Approximate values from a learned model (not simulated directly):

1. amorphous Sr₀.₅₉Sc₀.₂₄La₀.₁₃Si₀.₀₄Ox: ML-r²SCAN (remark: a learned potential made the glass) estimated band gap including tail states 3.40 eV
2. MgCdTe2 (P3m1), F on Te's site: ML-r²SCAN+rVV10 with HSE06 band edges (remark: further charges may be stable) ε(0/-) − Ev 1.50 eV
3. Nb2SH (P3m1), (11-20) surface: ML-r²SCAN surface energy σ 1.51 J/m2
4. CaY3O2N2 (C2/m): ML-r²SCAN G-modulus 108 GPa
5. amorphous Ti56Ta35Si9 oxide: ML-r²SCAN (remark: a learned potential made the glass) estimated band gap including tail states 3.04 eV
6. tetragonal yttrium orthoniobate (#88), H at an interstitial site (Hᵢ): ML-DD-RSH-CAM (remark: further charges may be stable) ε(0/-) − Ev 5.31 eV
7. hexagonal HfZrBiP (#186): ML-r²SCAN estimated band-gap energy 0.00 eV
8. TmNi2Si2 (I4/mmm): ML-r²SCAN bulk modulus B0 154 GPa